1. Ba2AgAu3Zn4 (P-4m2): ML-r²SCAN bulk modulus K 61 GPa
2. CuTaZn6 (P4/mmm): ML-r²SCAN bulk modulus K 130 GPa
3. F-43m SiGe (110)/I-43m Ca4Al6O13 (100): ML-r²SCAN+rVV10 (remark: this method failed a lab check) ideal work of separation (W_sep) 0.89 J/m2
4. LaTeCl (Pnma), at 300 K: ML-r²SCAN+rVV10 lattice thermal conductivity without isotope scattering 2.70 W m-1 K-1
5. AgCu4Pt (F-43m), (221) surface: ML-BEEF-vdW, on RPBE's structures energy of adsorption Ead of sulfur at the BEEF-vdW level -1.48 eV
6. CdTe (001) with a MgAu overlayer: ML-r²SCAN interface energy per unit area 0.35 J/m2
7. SrSnO3/Ba0.5Pb0.5Sn0.25Ti0.75O3 on BaTiO3(001): an ML model of a dielectric-dependent hybrid + spin-orbit coupling (remark: this method failed a lab check) band offset CBM(second layer) − CBM(first layer) -0.35 eV
8. Sn-terminated CaSnO3 (010)/Cd (0001) interface: ML-r²SCAN+rVV10 (remark: this method failed a lab check) separation work 0.98 J/m2
9. K2Eu(CO3)2 (R-3m): ML-r²SCAN0 static relative permittivity 7.3
10. SrO(SO4) (Pnma): ML-r²SCAN+rVV10, with HSE06's ε∞ static relative permittivity 6.22
11. Ni2Pt2InAl (P-6m2): ML-r²SCAN bulk modulus K 180 GPa
12. orthorhombic diarsenic pentoxide, selenium dopant on an arsenic site: ML-r²SCAN with HSE06 band edges (remark: further charges may be stable) (0/+) CTL above the VBM 3.00 eV
13. Pd5RhTe12 (C2/m): ML-HSE estimated band gap 0.00 eV
14. YTi2Co3 (Cm), (312) surface: ML-r²SCAN electron work function 3.53 eV
15. Ba2SnSF6 (P-1): ML-r²SCAN effective mass of electrons 0.76 m_0
16. amorphous Se38Al36Hf26 oxynitride with 7% N: ML-r²SCAN+rVV10 (remark: a learned potential made the glass) Young's modulus E 91 GPa